A fitted model's guesses for materials that may not exist (not calculations)

Calculations on the In₀.₅₆₂₅Al₀.₃₇₅Ga₀.₀₆₂₅As/GaAs interface, coherently strained to (001)-oriented GaAs₀.₈₇₅P₀.₁₂₅ with ML-HSE06 with spin–orbit coupling (remark: this method failed a lab check) yield a conduction band offset (second layer relative to the first layer) of 0.1 eV.

Calculations on the GaSb/In₀.₀₆₂₅Al₀.₆₂₅Ga₀.₃₁₂₅As₀.₆₈₇₅Sb₀.₃₁₂₅ interface, coherently strained to (001)-oriented In₀.₃₇₅Al₀.₆₂₅As with ML-HSE06 with spin–orbit coupling (remark: this method failed a lab check) yield a conduction band offset (second layer relative to the first layer) of 0.1 eV.

Calculations on the In₀.₂₅Al₀.₇₅As₀.₃₇₅P₀.₆₂₅/GaSb interface, coherently strained to (001)-oriented InP with ML-HSE06 with spin–orbit coupling (remark: this method failed a lab check) yield a conduction band offset (second layer relative to the first layer) of 0.4 eV.

Calculations on CdS/MgSe on Ge(110) with ML-HSE06 with spin–orbit coupling (remark: this method failed a lab check) yield a conduction band offset (second layer relative to the first layer) of 1.2 eV.

With ML-HSE06 with spin–orbit coupling, we obtain for Al0.0625Ga0.9375As0.0625Sb0.9375/InAs on GaSb(001) (remark: this method failed a lab check) a conduction band offset (second layer relative to the first layer) of -0.8 eV.

Calculations on Ge/In0.1875Ga0.8125As on GaAs(001) with ML-HSE06 with spin–orbit coupling (remark: this method failed a lab check) yield a conduction band offset (second layer relative to the first layer) of -0.2 eV.

Calculations on the Sn₀.₀₆₂₅Si₀.₉₃₇₅/Mg₀.₈₇₅Hg₀.₁₂₅S interface, coherently strained to (001)-oriented ZnSe with ML-HSE06 with spin–orbit coupling (remark: this method failed a lab check) yield a conduction band offset (second layer relative to the first layer) of 0.3 eV.

Calculations on the Al₀.₆₈₇₅In₀.₃₁₂₅P/Ga₀.₆₂₅Al₀.₃₇₅As interface, coherently strained to (001)-oriented InP with ML-HSE06 with spin–orbit coupling (remark: this method failed a lab check) yield a conduction band offset (second layer relative to the first layer) of 0.1 eV.

With ML-HSE06 with spin–orbit coupling, we obtain for Mg0.3125Cd0.6875Se/InAs0.625P0.375 on InP(001) (remark: this method failed a lab check) a conduction band offset (second layer relative to the first layer) of -0.3 eV.

With ML-HSE06 with spin–orbit coupling, we obtain for Si/Ge0.9375Sn0.0625 on InP(001) (remark: this method failed a lab check) a conduction band offset (second layer relative to the first layer) of 0.4 eV.

Calculations on the Si₀.₆₅₆₂₅Ge₀.₂₁₈₇₅Sn₀.₁₂₅/AlAs interface, coherently strained to (110)-oriented GaAs with ML-HSE06 with spin–orbit coupling (remark: this method failed a lab check) yield a conduction band offset (second layer relative to the first layer) of 0.2 eV.

With ML-HSE06 with spin–orbit coupling, we obtain for the GaAs/Zn₀.₃₇₅Mg₀.₆₂₅Se₀.₈₇₅Te₀.₁₂₅ interface, coherently strained to (001)-oriented GaAs (remark: this method failed a lab check) a conduction band offset (second layer relative to the first layer) of 0.3 eV.

Calculations on the Ga₀.₇₅In₀.₂₅Sb/InP₀.₆₂₅As₀.₃₇₅ interface, coherently strained to (001)-oriented InAs with ML-HSE06 with spin–orbit coupling (remark: this method failed a lab check) yield a conduction band offset (second layer relative to the first layer) of -0.5 eV.

Calculations on In0.5Al0.1875Ga0.3125As/Al0.6875Ga0.3125As0.3125Sb0.6875 on InP(001) with ML-HSE06 with spin–orbit coupling (remark: this method failed a lab check) yield a conduction band offset (second layer relative to the first layer) of 0.8 eV.

Calculations on the GaAs/AlSb₀.₆₂₅P₀.₃₇₅ interface, coherently strained to (110)-oriented InP with ML-HSE06 with spin–orbit coupling (remark: this method failed a lab check) yield a conduction band offset (second layer relative to the first layer) of 0.6 eV.

Calculations on the Ge₀.₄₃₇₅Si₀.₅₆₂₅/Ge₀.₅Si₀.₅ interface, coherently strained to (110)-oriented GaAs with ML-HSE06 with spin–orbit coupling (remark: this method failed a lab check) yield a conduction band offset (second layer relative to the first layer) of 0.0 eV.

With ML-HSE06 with spin–orbit coupling, we obtain for the Ga₀.₂₅Al₀.₇₅As/In₀.₅₆₂₅Ga₀.₄₃₇₅As₀.₁₈₇₅P₀.₈₁₂₅ interface, coherently strained to (001)-oriented Si (remark: this method failed a lab check) a conduction band offset (second layer relative to the first layer) of 0.0 eV.

Calculations on AlP0.875Sb0.125/GaP on AlAs0.1875P0.8125(110) with ML-HSE06 with spin–orbit coupling (remark: this method failed a lab check) yield a conduction band offset (second layer relative to the first layer) of 0.6 eV.

Calculations on the MgTe₀.₁₈₇₅S₀.₈₁₂₅/In₀.₆₂₅Al₀.₃₇₅As₀.₄₃₇₅P₀.₅₆₂₅ interface, coherently strained to (001)-oriented AlP with ML-HSE06 with spin–orbit coupling (remark: this method failed a lab check) yield a conduction band offset (second layer relative to the first layer) of -0.2 eV.

Calculations on the AlSb/Ga₀.₆₈₇₅In₀.₃₁₂₅Sb interface, coherently strained to (001)-oriented InP with ML-HSE06 with spin–orbit coupling (remark: this method failed a lab check) yield a conduction band offset (second layer relative to the first layer) of -0.2 eV.

Calculations on the Al₀.₈₇₅In₀.₁₂₅As/Al₀.₃₁₂₅In₀.₆₈₇₅As interface, coherently strained to (001)-oriented In₀.₆₂₅Al₀.₃₇₅As with ML-HSE06 with spin–orbit coupling (remark: this method failed a lab check) yield a conduction band offset (second layer relative to the first layer) of -0.5 eV.

With ML-HSE06 with spin–orbit coupling, we obtain for the In₀.₁₈₇₅Al₀.₅Ga₀.₃₁₂₅As₀.₄₃₇₅Sb₀.₅₆₂₅/Ga₀.₇₅In₀.₂₅As interface, coherently strained to (001)-oriented InAs (remark: this method failed a lab check) a conduction band offset (second layer relative to the first layer) of -0.9 eV.

Calculations on the Ga₀.₇₅In₀.₂₅As/In₀.₄₃₇₅Al₀.₄₃₇₅Ga₀.₁₂₅As₀.₃₁₂₅P₀.₆₈₇₅ interface, coherently strained to (001)-oriented AlAs with ML-HSE06 with spin–orbit coupling (remark: this method failed a lab check) yield a conduction band offset (second layer relative to the first layer) of 0.5 eV.

With ML-HSE06 with spin–orbit coupling, we obtain for the In₀.₁₈₇₅Ga₀.₈₁₂₅As₀.₂₅Sb₀.₇₅/In₀.₁₂₅Al₀.₃₁₂₅Ga₀.₅₆₂₅Sb interface, coherently strained to (001)-oriented GaSb (remark: this method failed a lab check) a conduction band offset (second layer relative to the first layer) of 0.6 eV.

With ML-HSE06 with spin–orbit coupling, we obtain for the Cd₀.₆₂₅Zn₀.₃₇₅Se/GaSb₀.₄₃₇₅As₀.₅₆₂₅ interface, coherently strained to (001)-oriented GaAs (remark: this method failed a lab check) a conduction band offset (second layer relative to the first layer) of 0.5 eV.

Calculations on the Sn₀.₀₆₂₅Ge₀.₉₃₇₅/AlP₀.₁₈₇₅As₀.₈₁₂₅ interface, coherently strained to (110)-oriented GaAs with ML-HSE06 with spin–orbit coupling (remark: this method failed a lab check) yield a conduction band offset (second layer relative to the first layer) of 0.0 eV.

Calculations on Ge/AlAs0.625Sb0.375 on Si0.6875Ge0.3125(001) with ML-HSE06 with spin–orbit coupling (remark: this method failed a lab check) yield a conduction band offset (second layer relative to the first layer) of -0.3 eV.

With ML-HSE06 with spin–orbit coupling, we obtain for Zn0.375Cd0.625S0.5625Se0.4375/In0.3125Al0.1875Ga0.5As0.4375P0.5625 on In0.25Ga0.75As(001) (remark: this method failed a lab check) a conduction band offset (second layer relative to the first layer) of 0.5 eV.

With ML-HSE06 with spin–orbit coupling, we obtain for the In₀.₀₆₂₅Al₀.₂₅Ga₀.₆₈₇₅As/AlP interface, coherently strained to (001)-oriented GaAs (remark: this method failed a lab check) a conduction band offset (second layer relative to the first layer) of -0.5 eV.

With ML-HSE06 with spin–orbit coupling, we obtain for the InSb₀.₁₂₅As₀.₈₇₅/In₀.₃₇₅Al₀.₆₂₅As₀.₇₅Sb₀.₂₅ interface, coherently strained to (001)-oriented GaSb (remark: this method failed a lab check) a conduction band offset (second layer relative to the first layer) of 0.8 eV.

With ML-HSE06 with spin–orbit coupling, we obtain for Si0.75Ge0.25/Sn on Si(001) (remark: this method failed a lab check) a conduction band offset (second layer relative to the first layer) of 0.1 eV.

With ML-HSE06 with spin–orbit coupling, we obtain for the MgSe₀.₆₂₅S₀.₃₇₅/In₀.₁₈₇₅Ga₀.₈₁₂₅As₀.₆₈₇₅P₀.₃₁₂₅ interface, coherently strained to (001)-oriented InP (remark: this method failed a lab check) a conduction band offset (second layer relative to the first layer) of -0.8 eV.